Surrogate-model predictions

Within ML-estimated HSE06, Cl at an interstitial site adjacent to the Y-on-Al substitution in wurtzite AlN is found to have a binding energy of the neutral pair of 0.53 eV. Within estimated HSE06, the nearest-neighbour pair of Sb substituting for Si and Re substituting for Si in alpha-quartz SiO2 is found to have a stabilization energy of the pair in Re_Si(0) + Sb_Si(+1) → Re_Si–Sb_Si(+1) of 0.59 eV. Within ML-predicted HSE06, Fe at a site normally held by Al directly beside La substituting for Al in θ-Al2O3 is found to have an energy gain upon Fe_Al(-1) + La_Al(0) → Fe_Al–La_Al(-1) of 0.24 eV. Within surrogate HSE06, Co substituting for C immediately neighbouring Zr at a site normally held by C in 4H-SiC (P63mc) is found to have a binding energy (positive if they attract) (Co_C(0) + Zr_C(+1) → Co_C–Zr_C(+1)) of 1.24 eV. Substitutional N on the O site as a nearest neighbour of Li on the Hf sublattice in monoclinic HfO2 (P21/c) was studied in estimated HSE06, where its binding energy (positive if they attract) (Li_Hf(-1) + N_O(-1) → Li_Hf–N_O(-2)) equals 1.42 eV. Within ML-predicted HSE06, a complex of molybdenum substituting for gallium and a hydrogen atom at an interstitial site in β-Ga2O3 is found to have a binding energy (positive if they attract) (Mo_Ga(+1) + H_i(+1) → Mo_Ga–H_i(+2)) of -0.32 eV. A complex of an interstitial Fe atom and a single Si interstitial at nearest-neighbour separation in diamond cubic Si (Fd-3m) was studied in estimated HSE06, where its complex binding energy with E_F at mid-gap equals 1.22 eV. Within ML-HSE06, the nearest-neighbour pair of In occupying one Zr site and one Mg atom in place of a host Hf atom in Hf0.5Zr0.5O2 in hafnia's polar orthorhombic form, with Hf and Zr in alternate (001) planes is found to have a binding energy for In_Zr(0) + Mg_Hf(+1) → In_Zr–Mg_Hf(+1) of 0.9 eV. A nearest-neighbor pair of the N vacancy and In on the Ga site in wurtzite GaN was studied in estimated HSE06, where its stabilization energy of the pair in In_Ga(0) + v_N(+3) → In_Ga–v_N(+3) equals 0.08 eV. Within ML-predicted HSE06, the C_i-Cl_i complex in monoclinic ZrO2 (P21/c) is found to have a defect-pair binding energy for C_i(+4) + Cl_i(0) → C_i–Cl_i(+4) of 0.42 eV.